According to ML-r2SCAN+rVV10, glassy Al₂O₃–Y₂O₃–ZrO₂ (49.1 mol% Al₂O₃, 23.3 mol% Y₂O₃, 27.6 mol% ZrO₂) (remark: a learned potential made the glass) has a Young's modulus of 132 GPa.

According to ML-r2SCAN, Ca1 Hf3 N6 Y1 Zr1 in P1, No. 1 has a bulk modulus of 225 GPa.

At the ML-r2SCAN level, a (101̄2) slab of As1 C2 S1 Ti4 in P6̄m2, No. 187 shows a work function of 3.34 eV.

According to ML-r2SCAN with hybrid band edges, amorphous B₀.₉Be₀.₁O₁.₄₅ on 4H-SiC (remark: a learned potential made the glass; this method failed a lab check) has an electron barrier of 3.53 eV.

At the ML-r2SCAN+rVV10 level, Bi2 Ca3 Pt1 Sn3 in P6̄2m, No. 189 shows a plasma frequency of 4.17 eV.

At the ML-r2SCAN+rVV10 level, glassy La₀.₆₁Al₀.₃₉O₁.₁₇N₀.₂₂ (remark: a learned potential made the glass) shows a formation energy of -3.17 eV/atom.

At the ML-r2SCAN level, NaLiMnSe2 in P21/m shows an electronic permittivity by r2SCAN of 4.74.

According to ML-r2SCAN+rVV10, Bi1 Co2 Sb1 Sc1 Ta1 in I4̄, No. 82 has a formation energy of -0.44 eV per atom.